Machine-learning estimates, not calculations

## Zr(0001) [P63/mmc]/ScVO4(101) [I41/amd] stack
ML-r²SCAN+rVV10 results
remark: this method failed a lab check: work of separation
ideal work of separation (W_sep): 2.7 J/m2

## P6/mmm SrPd5(0001) on R-3 MgPdF6(01-12)
ML-r²SCAN+rVV10 results
remark: this method failed a lab check: work of separation
ideal work of separation (W_sep): 2.7 J/m2

## HfIr3(111) [Pm-3m]/Rb2Se(111) [Fm-3m] stack
ML-r²SCAN+rVV10 results
remark: this method failed a lab check: work of separation
ideal work of separation (W_sep): 1 J/m2

## CuAu(101) on N-ended TaN(11−21) (ε-TaN structure)
ML-r²SCAN+rVV10 results
remark: this method has passed no lab check, and failed one on pairs that react
separation work: 2.2 J/m2

## RbTmO2(0001) [R-3m]/BAs(111)B [F-43m] stack
ML-r²SCAN+rVV10 results
ideal work of separation (W_sep): 0.5 J/m2

## NbSe3(001) [P21/m]/Ge(110) [Fd-3m] stack
ML-r²SCAN+rVV10 results
remark: this method failed a lab check: work of separation
ideal work of separation (W_sep): 1.1 J/m2

## Cu3Sn(001) [Pmmn]/Ti3SiC2(0001) [P63/mmc] stack
ML-r²SCAN+rVV10 results
ideal work of separation (W_sep): 3.5 J/m2

## Ba3P4(010) [Fdd2]/K2S3(110) [Cmc21] stack
ML-r²SCAN+rVV10 results
ideal work of separation (W_sep): 0.6 J/m2

## HgCdTe2(100) [P-4m2] [zincblende (110)]/NaI(100) [Fm-3m] stack
ML-r²SCAN+rVV10 results
ideal work of separation (W_sep): 0.2 J/m2

## Zn2PN3(100) [Cmc21]/Ca2Al2O5(010) [Ima2] stack
ML-r²SCAN+rVV10 results
ideal work of separation (W_sep): 1.4 J/m2

## interface between Bi(0001) and SrO-terminated SrTiO3(001)
ML-r²SCAN+rVV10 results
remark: this method failed a lab check: a work of adhesion's change between two substrates
separation work: 0.4 J/m2

## Fm-3m Ni(111) on P6322 BaAl2O4(0001)
ML-r²SCAN+rVV10 results
remark: this method failed a lab check: work of separation
ideal work of separation (W_sep): 1.2 J/m2

## Ti(10-10) [P63/mmc]/CaMg2Sb2(10-11) [P-3m1] stack
ML-r²SCAN+rVV10 results
remark: this method failed a lab check: work of separation
ideal work of separation (W_sep): 1.7 J/m2

## Pd3Te2(010) [Cmcm]/Zn3P2(001) [P42/nmc] stack
ML-r²SCAN+rVV10 results
remark: this method failed a lab check: work of separation
ideal work of separation (W_sep): 1.5 J/m2

## SnTe(100) [Fm-3m]/B4C(010) [Cm] stack
ML-r²SCAN+rVV10 results
ideal work of separation (W_sep): 2.8 J/m2

## Ga(111) [Cmce]/Ca2AsI(0001) [R-3m] stack
ML-r²SCAN+rVV10 results
remark: this method failed a lab check: work of separation
ideal work of separation (W_sep): 0.3 J/m2

## P42/mnm NiF2(100) on Cmce KO(010)
ML-r²SCAN+rVV10 results
ideal work of separation (W_sep): 0.5 J/m2

## V2C(110) [Pbcn]/AlInAs2(100) [P-4m2] [zincblende (110)] stack
ML-r²SCAN+rVV10 results
remark: this method failed a lab check: work of separation
ideal work of separation (W_sep): 3.3 J/m2

## Rb2HgO2(001) [I4/mmm]/RbDyO2(0001) [R-3m] stack
ML-r²SCAN+rVV10 results
ideal work of separation (W_sep): 0.4 J/m2

## Fm-3m Yb(100) on Pnma GdGaO3(100)
ML-r²SCAN+rVV10 results
remark: this method failed a lab check: work of separation
ideal work of separation (W_sep): 1.3 J/m2

## ZrB2(11-20) [P6/mmm]/Pt(111) [Fm-3m] stack
ML-r²SCAN+rVV10 results
ideal work of separation (W_sep): 5.2 J/m2

## CdCN2(01-12) [R-3m]/Ca2GeO4(100) [Pnma] stack
ML-r²SCAN+rVV10 results
ideal work of separation (W_sep): 0.9 J/m2

## LaYO3(110) [Pnma]/B6As(0001) [R-3m] stack
ML-r²SCAN+rVV10 results
ideal work of separation (W_sep): 2.8 J/m2

## HfTe3(001) [P21/m]/Yb(110) [Fm-3m] stack
ML-r²SCAN+rVV10 results
ideal work of separation (W_sep): 1.6 J/m2

## Pm-3m Ti3AlC(100) on C2/m CuNbO3(110)
ML-r²SCAN+rVV10 results
remark: this method failed a lab check: work of separation
ideal work of separation (W_sep): 2.6 J/m2

## Zr3Te(110) [I-4]/BaWO4(001) [I41/a] stack
ML-r²SCAN+rVV10 results
remark: this method failed a lab check: work of separation
ideal work of separation (W_sep): 1.4 J/m2

## Pt2Si(101) [I4/mmm]/NiSi(001) [Pnma] stack
ML-r²SCAN+rVV10 results
ideal work of separation (W_sep): 2.7 J/m2

## I4/mmm Rb2HgO2(110) on R-3m KPrS2(0001)
ML-r²SCAN+rVV10 results
ideal work of separation (W_sep): 0.4 J/m2

## CuCrO2(1-102) [R-3m]/CsCuO(110) [Cmcm] stack
ML-r²SCAN+rVV10 results
ideal work of separation (W_sep): 0.5 J/m2

## Cu2GeTe3(010) [Imm2]/LiPd(10-10) [P-6m2] stack
ML-r²SCAN+rVV10 results
ideal work of separation (W_sep): 1.5 J/m2

## Mn3Ga(001) [I4/mmm]/KF(100) [Fm-3m] stack
ML-r²SCAN+rVV10 results
remark: this method failed a lab check: work of separation
ideal work of separation (W_sep): 0.5 J/m2

## Tc(0001) [P63/mmc]/Ru(10-10) [P63/mmc] stack
ML-r²SCAN+rVV10 results
ideal work of separation (W_sep): 5.6 J/m2